Estimated by a model fitted to DFT

formula; functional; remark; interface separation energy [J/m²]
YRh₂(110) on top of SnF₃(110); ML-predicted r2SCAN+rVV10; this method failed a lab check: work of separation; 2.97
VRh₃(110) on top of polar orthorhombic ZrO₂(110); ML-predicted r2SCAN+rVV10; this method failed a lab check: work of separation; 2.72
cubic La(100) on top of Mo₂GaC(0001); ML-predicted r2SCAN+rVV10; -; 3.29
Fm-3m Ir2P(100) on Pnma Sb2S3(100); ML-predicted r2SCAN+rVV10; this method failed a lab check: work of separation; 2.25
YB₆(110) on top of BaMoO₃(100); ML-predicted r2SCAN+rVV10; -; 2.73
Nb₂Se₃(10-1) on top of BaAgSb(0001); ML-predicted r2SCAN+rVV10; this method failed a lab check: work of separation; 0.63
Ba₃As₁₄(010) on top of CaO(100); ML-predicted r2SCAN+rVV10; -; 0.29
DyH₂(111) on top of Ba₃P₂O₈(0001); ML-predicted r2SCAN+rVV10; this method failed a lab check: work of separation; 0.34